Estimates for ideal, clean interfaces

Formula	Method	Work per unit area to separate the interface into two free surfaces [J/m2]
ZnF2(100) on a CaTe(100) substrate	estimated r2SCAN+rVV10	0.63
Pm-3m MgAu(100) on I4/mcm W5Si3(110)	estimated r2SCAN+rVV10	3.06
SrGa4(101) on a Ti(10-11) substrate	estimated r2SCAN+rVV10	3.21
Pnma NiGe(001) on Pm-3m MgAu(110)	estimated r2SCAN+rVV10	1.98